Output of a DFT surrogate (not calculations).

ML-r2SCAN gives the (11-20) surface of LuGd3O6 [R-3] an ionization potential of 4.28 eV.

ML-r2SCAN predicts that the (130) surface of tetragonal Ca4CuO5 [I4] has an ionization potential of 3.75 eV.

ML-r2SCAN predicts that the (010) surface of Si64C [Cmm2] has an ionization potential of 4.96 eV.

ML-r²SCAN+rVV10 predicts that the (01-18) surface of rhombohedral ordered ZnTe0.25S0.75 [R3m] has an ionization potential of 5.43 eV.

ML-r²SCAN+rVV10 predicts that the (100) surface of monoclinic YbMgCl8 [C2/m] has an ionization potential of 7.49 eV.

ML-r²SCAN+rVV10 predicts that the (101) surface of monoclinic Rb4MgTe4O12 [Pm] has an ionization potential of 5.02 eV.

ML-r²SCAN+rVV10 gives the (10-14) surface of Ba3BSIBr6 [R32] an ionization potential of 6.17 eV.

ML-r2SCAN gives the (105) surface of Aurivillius-phase barium bismuth tantalate [I4/mmm] an ionization potential of 6.32 eV.

ML-r2SCAN gives the (121) surface of orthorhombic CaHoGaO4 [Pnma] (remark: 4f levels left out) an ionization potential of 5.86 eV.

ML-r²SCAN+rVV10 gives the (010) surface of orthorhombic Be3MoN4 [Pmn21] an ionization potential of 6.27 eV.

ML-r2SCAN gives the (110) surface of monoclinic Dy4Y2Zr6O21 [Cm] (remark: 4f levels left out) an ionization potential of 6.16 eV.

ML-r2SCAN predicts that the (1-11) surface of triclinic C12H32Br2NiO4S6 [P-1] has an ionization potential of 4.60 eV.

ML-r²SCAN+rVV10 gives the (11-20) surface of hexagonal ordered W0.5Mo0.5Te1.5Se0.5 [P-6m2] an ionization potential of 4.86 eV.

ML-r2SCAN predicts that the (10-1) surface of monoclinic Sr7Mo4O19 [C2/m] has an ionization potential of 6.07 eV.

ML-r²SCAN+U+rVV10 predicts that the (001) surface of tetragonal CuAu2O4 [I41/amd] has an ionization potential of 6.71 eV.

ML-r²SCAN+rVV10 gives the (100) surface of tetragonal copper tantalum sulfide [I-42m] an ionization potential of 5.47 eV.

ML-r2SCAN gives the (0001) surface of rhombohedral Cs7(CN)Br6 [R3] an ionization potential of 4.95 eV.

ML-r2SCAN predicts that the (110) surface of orthorhombic Ba2TlMoO5N [Cmc21] has an ionization potential of 4.96 eV.

ML-r2SCAN predicts that the (101) surface of orthorhombic SrNO2Cl [Pnma] has an ionization potential of 6.59 eV.

ML-r2SCAN predicts that the (001) surface of orthorhombic scandium oxide fluoride [Pmmn] has an ionization potential of 8.13 eV.

ML-r²SCAN+rVV10 gives the (10-1) surface of AlNO4 [P21] an ionization potential of 8.01 eV.

ML-r2SCAN gives the (010) surface of orthorhombic Ca2MgS3 [Pnma] an ionization potential of 5.10 eV.

ML-r2SCAN predicts that the (201) surface of monoclinic SrSbAsO6 [P21/m] has an ionization potential of 6.95 eV.

ML-r2SCAN gives the (001) surface of triclinic Bi7Ta3W4O30 [P-1] an ionization potential of 6.96 eV.